# Machine-learning estimates for materials that may not exist (not calculations)

We ran ML-r²SCAN+rVV10 on the Hf5Si3(10-10)/V(100) interface and found that its contact potential is 0.16 eV. When the HfIr3(111)/Ta2N(0001) interface is calculated with ML-r²SCAN+rVV10, the contact potential is 0.09 eV. When the FePd(100)/WSi2(001) interface is calculated with ML-r²SCAN+rVV10, the contact potential is -0.37 eV. We ran ML-r²SCAN+rVV10 on the RuB2(110)/Cu15Si4(110) interface and found that its contact potential is 0.91 eV. When the Pt(111)/Ir2Si(010) interface, coincidence cell 3 is calculated with ML-r²SCAN+rVV10, the contact potential is 0.56 eV. We ran ML-r²SCAN+rVV10 on the Cs(111)/Pd4S(100) interface and found that its contact potential is -2.83 eV. We ran ML-r²SCAN+rVV10 on the Mo3Si(111)/Hf(10-10) interface and found that its contact potential is 0.17 eV. We ran ML-r²SCAN+rVV10 on the Sn(110)/NbRh3(100) interface, coincidence cell 2 and found that its contact potential is -0.18 eV. When the RuO2(110)/body-centered cubic W(110) interface, coincidence cell 2 is calculated with ML-r²SCAN+rVV10, the contact potential is 0.59 eV. When the PrPt2(111)/TiRe(100) interface is calculated with ML-r²SCAN+rVV10, the contact potential is -0.60 eV. We ran ML-r²SCAN+rVV10 on Pm-3m YZn(100) on Pm-3m TmTl(100) and found that its contact potential is 0.58 eV. We ran ML-r²SCAN+rVV10 on Fd-3m Pd13Te3(111) on C2/m NbSb2(001) and found that its contact potential is 1.07 eV. When Fm-3m Pt(111) on P42/mnm Ti2N(110), fit 3 is calculated with ML-r²SCAN+rVV10, the contact potential is 2.33 eV. We ran ML-r²SCAN+rVV10 on the TaN(10-11) (P-62m)/PrPt2(110) interface and found that its contact potential is 0.43 eV. We ran ML-r²SCAN+rVV10 on the Nd(0001)/body-centered cubic W(100) interface, coincidence cell 3 and found that its contact potential is -1.04 eV. We ran ML-r²SCAN+rVV10 on I4/mmm WSi2(001) on Fm-3m NdSb(100) and found that its contact potential is 0.57 eV. When the ZrNi3(10-11)/Ni(100) interface is calculated with ML-r²SCAN+rVV10, the contact potential is -0.48 eV. We ran ML-r²SCAN+rVV10 on the Zr5Si3(0001)/hexagonal C(0001) interface and found that its contact potential is -1.38 eV. We ran ML-r²SCAN+rVV10 on the MnIr(112)/Al(100) interface, coincidence cell 4 and found that its contact potential is 0.12 eV. When the Mg(0001)/NbGa3(101) interface is calculated with ML-r²SCAN+rVV10, the contact potential is -0.70 eV. We ran ML-r²SCAN+rVV10 on the Tb(0001)/IrSi(011) interface and found that its contact potential is -1.58 eV. When the Ta2B(001)/TaAs(001) interface is calculated with ML-r²SCAN+rVV10, the contact potential is 0.78 eV. We ran ML-r²SCAN+rVV10 on the hexagonal La(0001)/LaCd(110) interface and found that its contact potential is 0.04 eV. When the Os(0001)/hexagonal YSi2(10-10) interface is calculated with ML-r²SCAN+rVV10, the contact potential is 0.88 eV. We ran ML-r²SCAN+rVV10 on P63/mmc Cd(0001) on P6422 TaSi2(0001) and found that its contact potential is -0.36 eV. When P4/mbm V3B2(100) on P4/nmm InBi(102) is calculated with ML-r²SCAN+rVV10, the contact potential is -0.40 eV. We ran ML-r²SCAN+rVV10 on the ThN(100)/Ru(10-10) interface, coincidence cell 3 and found that its contact potential is -2.50 eV. We ran ML-r²SCAN+rVV10 on the NiSb(10-11)/ZrSiS(001) interface and found that its contact potential is -0.36 eV. We ran ML-r²SCAN+rVV10 on the SrHg(111)/PtTe(0001) interface and found that its contact potential is -2.06 eV. When the ScPt3(111)/ZrTe3(001) interface is calculated with ML-r²SCAN+rVV10, the contact potential is -0.02 eV. When the Pt(111)/LiZn(111) interface is calculated with ML-r²SCAN+rVV10, the contact potential is 2.91 eV. We ran ML-r²SCAN+rVV10 on the Ta2N(0001)/V2C(110) interface and found that its contact potential is 1.15 eV.